Estimates, from a fitted model

Columns: ML-estimated enthalpy of formation [eV/atom]; ML-estimated bulk modulus [GPa]; ML-estimated Debye temperature [K]
Na7S4 (sodium sulfide) [Pnma, #62] = -1.25 31.5 350
In3Ag5PtF18 (indium silver platinum fluoride) = -1.91 48.9 210
Li2Ti6S13 (lithium titanium sulfide) = -1.47 56 360
Cs2Mo2S7 (cesium molybdenum sulfide) = -0.89 13.6 150
SbBr4 = -0.54 9.5 110
Hg3BiCl9 (mercury bismuth chloride) = -0.84 20.8 130
molybdenum monocarbide (MoC) = -0.19 351 760
vanadium pentasulfide (V2S5) = -0.83 40.8 330